This document contains no calculations or measurements, only machine-learned estimates of what each named method would give. Some random noise has been added.

Modelling an interstitial Cu atom added to a dopant-vacancy complex of composition Ge4V in diamond cubic Si (Fd-3m) (remark: all defects neutral) with surrogate HSE, one finds that the interstitial trapping energy is 3.4 eV.
Checked the surrogate HSE association energy (positive means attraction) for neutral pair from neutral constituents for an interstitial Nb atom next to Ca replacing Zn (Nbᵢ–Ca_Zn) in B4 ZnO and got 0.3 eV.
Method: surrogate HSE; property: E_bind (neutral defects, energy cost of separating the pair); structure: interstitial Al neighboring interstitial Ni in copper(I) oxide (Pn3̄m, No. 224); value: 1.63 eV.
Entry for an interstitial hafnium atom next to a substitutional vanadium impurity at the silicon site in zircon-type ZrSiO4: surrogate HSE complex binding energy for neutral pair from neutral constituents (isolated defects minus complex) = 2.0 eV.
Note that the surrogate HSE Eb (neutral pair from neutral constituents, energy cost of separating the pair) for interstitial boron neighboring selenium at the nitrogen position in alpha-GaN is -0.5 eV.
For the segregation energy (final minus initial energy as the dopant leaves the semiconductor interior for the best interface site) of interstitial Zn at the junction of Re and Si(110) (remark: an idealized interface), surrogate r²SCAN yields about -1.8 eV.
For an interstitial Al atom at the junction of La3Sn7 and Ge(100) (remark: an idealized interface), surrogate r²SCAN gives the solute segregation energy (energy with the dopant at its preferred interface site less that with it in the semiconductor) as about -2.25 eV.
The table lists the surrogate HSE binding energy (positive if they attract) (between neutral defects) for a substitutional H impurity adjacent to a substitutional Ca impurity in silicon-I as about 3.0 eV.
Modelling Ti_i-F_i in magnesia (Fm-3m, #225) with surrogate HSE, one finds that the pairing energy (neutral defects, positive if bound) is 6.04 eV.
